Approximate values from a learned model for materials that may not exist (not calculations)

## ZrCr2 on Ge(111)
ML-r2SCAN with HSE06 band edges results
remark: this method failed a lab check
electron injection barrier: 0.4 eV

## LaIr5/InAlP2 (001)
ML-r2SCAN with HSE06 band edges results
remark: this method failed a lab check
electron injection barrier: 0.9 eV

## PtIn2/AlGaN2 (000-1)
ML-r2SCAN with HSE06 band edges results
remark: this method failed a lab check
electron injection barrier: 2.9 eV

## NbIr3 on N-terminated diamond(001)
ML-r2SCAN with HSE06 band edges results
remark: this method failed a lab check
electron injection barrier: 3.3 eV

## Rh2P/6H-SiC (0001)
ML-r2SCAN with HSE06 band edges results
remark: this method failed a lab check
electron injection barrier: 1.1 eV

## Ca2In on O-terminated diamond(001)
ML-r2SCAN with HSE06 band edges results
remark: this method failed a lab check
electron injection barrier: 4.3 eV

## VPt3/CdZnTe2 (110)
ML-r2SCAN with HSE06 band edges results
remark: this method failed a lab check
electron injection barrier: 0.6 eV

## W5Si3/InAlAs2 (110)
ML-r2SCAN with HSE06 band edges results
remark: this method failed a lab check
electron injection barrier: 0.5 eV

## Nb3Ir on InP(001)
ML-r2SCAN with HSE06 band edges results
remark: this method failed a lab check
electron injection barrier: 0.3 eV

## ScAu/AlN (000-1)
ML-r2SCAN with HSE06 band edges results
remark: this method failed a lab check
electron injection barrier: 1.9 eV

## ZrGa2 on c-BN(110)
ML-r2SCAN with HSE06 band edges results
remark: this method failed a lab check
electron injection barrier: 2.9 eV

## Nb3Sn/Ge (001)
ML-r2SCAN with HSE06 band edges results
remark: this method failed a lab check
electron injection barrier: 0.5 eV

## ZrCu5 on ZnO(000-1)
ML-r2SCAN with HSE06 band edges results
remark: this method failed a lab check
electron injection barrier: 0.3 eV

## Cr3Si/GaN (0001)
ML-r2SCAN with HSE06 band edges results
remark: this method failed a lab check
electron injection barrier: 0.7 eV

## TiZn2/c-BN (110)
ML-r2SCAN with HSE06 band edges results
remark: this method failed a lab check
electron injection barrier: 3.0 eV

## Ni2In3 on Ge(001)
ML-r2SCAN with HSE06 band edges results
remark: this method failed a lab check
electron injection barrier: 0.6 eV